Estimated by a model fitted to DFT

ML-estimated DFT-HSE06 predicts that Ti on Hf's site next to interstitial H in monoclinic HfO2 (space group P21/c) has a binding energy (positive if they attract) (Ti_Hf(-1) + H_i(+1) → Ti_Hf–H_i(0)) of 0.57 eV.

surrogate DFT-HSE06 predicts that the As_Si–B_Si center in 3C-SiC has a binding energy (positive if they attract) (Fermi level at mid-gap) of 0.53 eV.

ML-estimated DFT-HSE06 predicts that the F_i–Na_i center in Si has a binding energy (positive if they attract) (F_i(+1) + Na_i(+1) → F_i–Na_i(+2)) of -0.15 eV.

ML-DFT-HSE06 gives Hf on Al's site next to Sn on Al's site in theta-Al2O3 (space group C2/m) a binding energy (positive if they attract) (Hf_Al(+1) + Sn_Al(-1) → Hf_Al–Sn_Al(0)) of 1.13 eV.

ML-predicted DFT-HSE06 predicts that Mg on Si's site next to Re on Si's site in alpha-quartz SiO2 (space group P3221) has a binding energy (positive if they attract) (Mg_Si(-2) + Re_Si(+1) → Mg_Si–Re_Si(-1)) of 2.39 eV.

ML-DFT-HSE06 gives the Sb_Al–Fe_i center in AlN a binding energy (positive if they attract) (between neutral defects) of 0.83 eV.